{"formula": "ZrO₂/crystalline Au₃Ni interface", "xc": "ML-r²SCAN", "remark": "a learned potential made the glass", "unrelaxed work of separation [J/m²]": 0.80}
{"formula": "SiO₂/BaSi interface", "xc": "ML-r²SCAN", "remark": "a learned potential made the glass", "unrelaxed work of separation [J/m²]": 1.96}
{"formula": "Al₂O₃/largely disordered Zr₃Ni interface", "xc": "ML-r²SCAN", "remark": "a learned potential made the glass", "unrelaxed work of separation [J/m²]": 3.95}
{"formula": "Al₂O₃/HfV interface, with 7 O/nm² at the interface", "xc": "ML-r²SCAN", "remark": "a learned potential made the glass", "unrelaxed work of separation [J/m²]": 2.49}
{"formula": "Al₂O₃/Si₃Re interface", "xc": "ML-r²SCAN", "remark": "a learned potential made the glass", "unrelaxed work of separation [J/m²]": 1.45}
{"formula": "SiO₂/crystalline NiW interface", "xc": "ML-r²SCAN", "remark": "a learned potential made the glass", "unrelaxed work of separation [J/m²]": 1.61}
{"formula": "Nb3Re on amorphous ZrO2", "xc": "ML-r²SCAN", "remark": "a learned potential made the glass", "unrelaxed work of separation [J/m²]": 3.36}
{"formula": "ZrO₂/largely disordered YTa interface", "xc": "ML-r²SCAN", "remark": "a learned potential made the glass", "unrelaxed work of separation [J/m²]": 4.76}
{"formula": "HfO₂/Ru₃Hf interface, with 4.5 O/nm² at the interface", "xc": "ML-r²SCAN", "remark": "a learned potential made the glass", "unrelaxed work of separation [J/m²]": 3.51}
{"formula": "Al₂O₃/Mo₃Pd interface", "xc": "ML-r²SCAN", "remark": "a learned potential made the glass", "unrelaxed work of separation [J/m²]": 1.77}
{"formula": "HfO₂/Nb₃Ni interface", "xc": "ML-r²SCAN", "remark": "a learned potential made the glass", "unrelaxed work of separation [J/m²]": 2.97}
{"formula": "ZrO₂/Ru₃Fe interface", "xc": "ML-r²SCAN", "remark": "a learned potential made the glass", "unrelaxed work of separation [J/m²]": 2.10}
{"formula": "Al₂O₃/crystalline Hf₃Ta interface, with 2 O/nm² at the interface", "xc": "ML-r²SCAN", "remark": "a learned potential made the glass", "unrelaxed work of separation [J/m²]": 3.42}
{"formula": "HfO₂/Cd₃Si interface", "xc": "ML-r²SCAN", "remark": "a learned potential made the glass", "unrelaxed work of separation [J/m²]": 0.88}
{"formula": "SiO₂/Ti₃Fe interface", "xc": "ML-r²SCAN", "remark": "a learned potential made the glass", "unrelaxed work of separation [J/m²]": 3.04}
{"formula": "crystalline Ru3Ir on amorphous Al2O3 with 7 O/nm² between them", "xc": "ML-r²SCAN", "remark": "a learned potential made the glass", "unrelaxed work of separation [J/m²]": 1.27}
{"formula": "HfSiO₄/ZrTi interface", "xc": "ML-r²SCAN", "remark": "a learned potential made the glass", "unrelaxed work of separation [J/m²]": 3.15}
{"formula": "Mn3Ta on amorphous HfSiO4 with 7 O/nm² between them", "xc": "ML-r²SCAN", "remark": "a learned potential made the glass", "unrelaxed work of separation [J/m²]": 1.49}
{"formula": "Ni3Pt on amorphous Al2O3", "xc": "ML-r²SCAN", "remark": "a learned potential made the glass", "unrelaxed work of separation [J/m²]": 1.54}
{"formula": "Os3Hf on amorphous HfO2", "xc": "ML-r²SCAN", "remark": "a learned potential made the glass", "unrelaxed work of separation [J/m²]": 3.37}
{"formula": "SiO₂/Ta₃Mg interface", "xc": "ML-r²SCAN", "remark": "a learned potential made the glass", "unrelaxed work of separation [J/m²]": 1.63}
{"formula": "ZrO₂/FeZn interface", "xc": "ML-r²SCAN", "remark": "a learned potential made the glass", "unrelaxed work of separation [J/m²]": 0.98}
{"formula": "crystalline W3HfC4 on amorphous HfO2", "xc": "ML-r²SCAN", "remark": "a learned potential made the glass", "unrelaxed work of separation [J/m²]": 1.98}
{"formula": "Al₂O₃/Y₃Au interface", "xc": "ML-r²SCAN", "remark": "a learned potential made the glass", "unrelaxed work of separation [J/m²]": 3.66}
{"formula": "Co3Fe on amorphous SiO2", "xc": "ML-r²SCAN", "remark": "a learned potential made the glass", "unrelaxed work of separation [J/m²]": 1.12}
{"formula": "largely disordered CaMg on amorphous Al2O3", "xc": "ML-r²SCAN", "remark": "a learned potential made the glass", "unrelaxed work of separation [J/m²]": 2.83}
{"formula": "crystalline WNb on amorphous Al2O3 with 7 O/nm² between them", "xc": "ML-r²SCAN", "remark": "a learned potential made the glass", "unrelaxed work of separation [J/m²]": 1.86}
{"formula": "HfO₂/Mo₃Ga interface, with 4.5 O/nm² at the interface", "xc": "ML-r²SCAN", "remark": "a learned potential made the glass", "unrelaxed work of separation [J/m²]": 2.80}
{"formula": "HfO₂/crystalline V₃Zr interface, with 4.5 O/nm² at the interface", "xc": "ML-r²SCAN", "remark": "a learned potential made the glass", "unrelaxed work of separation [J/m²]": 3.36}
{"formula": "HfSiO₄/crystalline HfC interface, with 4.5 O/nm² at the interface", "xc": "ML-r²SCAN", "remark": "a learned potential made the glass", "unrelaxed work of separation [J/m²]": 2.23}
{"formula": "ZrO₂/Ta₃Mo interface, with 4.5 O/nm² at the interface", "xc": "ML-r²SCAN", "remark": "a learned potential made the glass", "unrelaxed work of separation [J/m²]": 3.55}
{"formula": "largely disordered La3Ti on amorphous Al2O3 with 4.5 O/nm² between them", "xc": "ML-r²SCAN", "remark": "a learned potential made the glass", "unrelaxed work of separation [J/m²]": 3.34}